Estimates for ideal, clean interfaces

{"compound": "TiAl (101) on TiAl-ended Ti3AlN (001)", "method": "estimated r²SCAN+rVV10", "remark": "this method has passed no lab check, and failed one on pairs that react", "ideal work of separation (W_sep) [J/m²]": 3.1}
{"compound": "Au (110) (Fm-3m) on top of CuInS2 (101) (I-42d)", "method": "estimated r²SCAN+rVV10", "remark": "this method failed a lab check: work of separation", "separation work [J/m²]": 1.25}
{"compound": "Ga (010) on SnO2-ended BaSnO3 (001)", "method": "estimated r²SCAN+rVV10", "remark": "this method failed a lab check: a work of adhesion's change between two substrates", "ideal work of separation (W_sep) [J/m²]": 1.63}
{"compound": "Cs (110) (Im-3m) on top of Ta2N (0001) (P-31m)", "method": "estimated r²SCAN+rVV10", "separation work [J/m²]": 1.32}
{"compound": "LaMg2 (111) (Fd-3m) on top of Mg2Si (110) (Fm-3m)", "method": "estimated r²SCAN+rVV10", "remark": "this method failed a lab check: work of separation", "separation work [J/m²]": 1.64}
{"compound": "Fm-3m BaF2(110) on Fm-3m SrTe(100)", "method": "estimated r²SCAN+rVV10", "separation work [J/m²]": 0.42}
{"compound": "YH2 (110) (Fm-3m) on top of SrTl (110) (Pm-3m)", "method": "estimated r²SCAN+rVV10", "separation work [J/m²]": 1.2}
{"compound": "TaSb2 (001) (C2/m) on top of Cu2HgSiTe4 (110) (I-42m)", "method": "estimated r²SCAN+rVV10", "remark": "this method failed a lab check: work of separation", "separation work [J/m²]": 1.51}
{"compound": "Mg (10-11) (P63/mmc) on top of CaMg2Sb2 (10-11) (P-3m1)", "method": "estimated r²SCAN+rVV10", "remark": "this method failed a lab check: work of separation", "separation work [J/m²]": 0.66}
{"compound": "Nb2C (100) (Pnma) on top of Ti8C5 (01-15) (R-3m)", "method": "estimated r²SCAN+rVV10", "separation work [J/m²]": 4.09}
{"compound": "Ag (001) on rutile-structured SiO2 (110)", "method": "estimated r²SCAN+rVV10", "remark": "this method failed a lab check: a work of adhesion's change between two substrates", "ideal work of separation (W_sep) [J/m²]": 0.76}
{"compound": "SrZn2P2 (0001) (P-3m1) on top of CuI (111)B (F-43m)", "method": "estimated r²SCAN+rVV10", "separation work [J/m²]": 0.64}
{"compound": "ThNi2 (10-10) (P6/mmm) on top of MoTe2 (0001) (P63/mmc)", "method": "estimated r²SCAN+rVV10", "remark": "this method failed a lab check: work of separation", "separation work [J/m²]": 1.41}
{"compound": "LaRhO3 (001) (Pnma) on top of CaSnO3 (100) (Pnma)", "method": "estimated r²SCAN+rVV10", "separation work [J/m²]": 3.04}
{"compound": "W2C (010) (Pbcn) on top of Cu3Au (111) (Pm-3m)", "method": "estimated r²SCAN+rVV10", "separation work [J/m²]": 3.82}
{"compound": "In2Ge2O7 (010) (C2/m) on top of AcOCl (001) (P4/nmm)", "method": "estimated r²SCAN+rVV10", "separation work [J/m²]": 0.95}
{"compound": "InBi (001) (P4/nmm) on top of ZnAl2Se4 (001) (I-4)", "method": "estimated r²SCAN+rVV10", "remark": "this method failed a lab check: work of separation", "separation work [J/m²]": 0.43}
{"compound": "Y5Si3 (10-10) (P63/mcm) on top of CrB (111) (Cmcm)", "method": "estimated r²SCAN+rVV10", "separation work [J/m²]": 3.45}
{"compound": "CaTi2O4 (001) (Cmcm) on top of ScNbO4 (110) (P2/c)", "method": "estimated r²SCAN+rVV10", "remark": "this method failed a lab check: work of separation", "separation work [J/m²]": 1.44}
{"compound": "Li2CeP2 (0001) (P-3m1) on top of WS2 (0001) (P63/mmc)", "method": "estimated r²SCAN+rVV10", "separation work [J/m²]": 0.38}
{"compound": "MgCu2 (100) (Fd-3m) on top of VH2 (111) (Fm-3m)", "method": "estimated r²SCAN+rVV10", "separation work [J/m²]": 2.08}
{"compound": "Sn (100) (I41/amd) on top of PtSi (100) (Pnma)", "method": "estimated r²SCAN+rVV10", "separation work [J/m²]": 1.91}
{"compound": "TiS2 (0001) (P-3m1) on top of ScPO4 (100) (I41/amd)", "method": "estimated r²SCAN+rVV10", "separation work [J/m²]": 0.27}
{"compound": "Fm-3m ZrN(100) on I4/mmm Ca4Bi2O(001)", "method": "estimated r²SCAN+rVV10", "remark": "this method failed a lab check: work of separation", "separation work [J/m²]": 0.89}
{"compound": "NbO (100) (Pm-3m) on top of Ni3S2 (10-11) (R32)", "method": "estimated r²SCAN+rVV10", "separation work [J/m²]": 2.87}
{"compound": "Ni3Sn4 (20-1) (C2/m) on top of NbSe3 (001) (P21/m)", "method": "estimated r²SCAN+rVV10", "separation work [J/m²]": 0.93}
{"compound": "V3Sb (110) (Pm-3n) on top of GaSb (110) (F-43m)", "method": "estimated r²SCAN+rVV10", "remark": "this method failed a lab check: work of separation", "separation work [J/m²]": 3.49}
{"compound": "LaCuO3 (10-14) (R-3c) on top of Pt (110) (Fm-3m)", "method": "estimated r²SCAN+rVV10", "separation work [J/m²]": 2.37}
{"compound": "Cr2AlC (0001) (P63/mmc) on top of PbS (111) (Fm-3m)", "method": "estimated r²SCAN+rVV10", "remark": "this method failed a lab check: work of separation", "separation work [J/m²]": 1.31}
{"compound": "ScRh3 (100) (Pm-3m) on top of LaRu2 (100) (Fd-3m)", "method": "estimated r²SCAN+rVV10", "separation work [J/m²]": 4.26}
{"compound": "Ca (110) (Fm-3m) on top of SrCl2 (110) (Fm-3m)", "method": "estimated r²SCAN+rVV10", "remark": "this method failed a lab check: work of separation", "separation work [J/m²]": 0.5}
{"compound": "CuZn (110) on SrVO3 (110)", "method": "estimated r²SCAN+rVV10", "remark": "this method has passed no lab check, and failed one on pairs that react", "ideal work of separation (W_sep) [J/m²]": 0.91}